At the ML-r2SCAN shifted to the HSE06 gap + SOC level, GdRhF6 (C2/m) shows an onset of direct absorption at 1 per μm of 4.14 eV.
According to ML-r2SCAN shifted to the HSE06 gap, Mn<sub>2</sub>AlCr<sub>3</sub>S<sub>8</sub> (R-3m) has an onset of direct absorption at 1 per μm of 2.72 eV.
According to ML-r2SCAN+U shifted to the HSE06 gap, BaLaNiZrO<sub>6</sub> (I-4) has an onset of direct absorption at 1 per μm of 2.06 eV.
According to ML-r2SCAN+rVV10 shifted to the HSE06 gap, SrY<sub>2</sub>Te<sub>4</sub> (Pnma) has an onset of direct absorption at 1 per μm of 2.21 eV.